Surrogate-model predictions for materials that may not exist (not first-principles results):

When Sc solute in Pt at 900 K is calculated with ML-r2SCAN, the free energy of segregation to grain boundaries is -0.11 eV. When amorphous tin-selenium (22 at.% Sn and 78 at.% Se) is calculated with ML-HSE06 (remark: a learned potential made the glass), the predicted gap without tail states is 1.80 eV. We ran ML-PBEsol on the (10-10) surface of InGa4N5 (P3m1) and found that its surface energy is 1.62 J/m². We ran ML-r2SCAN on Hf₃Mn₇Fe₂ (R3̄m, #166) and found that its plasma frequency is 1.91 eV. When SrCu₂HfS₄ (I222, #23) is calculated with ML-r2SCAN, the hole mass is 0.60 m_e. We ran ML-r2SCAN with HSE06 band edges on potassium substituting for calcium (KCa) in orthorhombic perovskite calcium hafnium sulfide (at the chemical potential limit most favorable to the defect) (remark: further charges may be stable) and found that its formation energy with Fermi level in mid gap is 0.50 eV. When rhombohedral Al₂O₃(112̄3) with a Ni₃P(110) overlayer is calculated with ML-r2SCAN+rVV10 with HSE06 band edges (remark: this method failed a lab check), the electron barrier is 4.69 eV. We ran ML-HSE06+SOC on the Ge/InₓGa₁₋ₓAs (x = 0.5625) heterojunction on a (001) GaAs substrate (remark: this method failed a lab check) and found that its electron barrier from the first layer into the second is -0.36 eV.